| formula | symmetry | system | theory | result |
|---|---|---|---|---|
| Er3CuGeS7 | P63 | at 300 K | ML-r²SCAN | isochoric volumetric heat capacity 1.9 MJ/(m³ K) |
| AlMn3O8 | P63mc | - | ML-r²SCAN+U | magnetic moment 0.69 μB/atom |
| AgNpP2O8 | #147 | - | ML-r²SCAN shifted to the HSE06 gap | optical anisotropy Δn (589 nm) 0.11 |
| SrAu2Ni3 | P6/mmm | - | ML-r²SCAN | optical absorption per unit volume of a small spherical particle in water between 400 and 700 nm 20 μm²/μm³ |
| PtCaGe | #109 | neutral Ca vacancy, Ca-rich conditions | ML-r²SCAN | defect formation energy without geometry optimisation 3.6 eV |
| Ir3MnNb2 | #65 | - | ML-r²SCAN | density of states at the Fermi level with spin-orbit coupling 0.54 per eV per atom |
| SnAu2ZnBa | #119 | - | ML-r²SCAN | ε2^inter(5 eV) 5.6 |
| olivine-type ScLiSiO4 | - | - | ML-r²SCAN shifted to the HSE06 gap | E_onset (direct absorption, α = 10/μm) 7.2 eV |
| B10H8BrBi3O2 | #2 | - | ML-r²SCAN+rVV10 | stiffness matrix element C44 9 GPa |
| Cu4LaCa2Si4 | #71 | - | ML-r²SCAN | T_Debye 409 K |
| AlAgYCa | #216 | - | ML-r²SCAN | root-mean-square Fermi velocity 5.8 ×10⁵ m/s |
| BaLaTh2Ir4 | I-4m2 | - | ML-r²SCAN | atomic volume 25 Å³/atom |